Learned estimates of DFT results for possibly hypothetical materials (not simulated directly):

With ML-r²SCAN, we obtain for the (111) facet of V₂MnIn (space group Fm3̄m) a surface energy σ of 1.78 J/m².
With ML-r²SCAN, we obtain for the (112) facet of YCr₂S₄ (space group Imma) a surface energy σ of 0.67 J/m².